Approximate values from a learned model for materials that may not exist

ML-r²SCAN+rVV10 gives S5SeSr6 [C2/m] (remark: without LO-TO splitting) an ω_max(Γ) of 243 1/cm. ML-r²SCAN+U gives B4Fe3O12Sb [R32] (remark: without LO-TO splitting) an ω_max(Γ) of 1305 1/cm.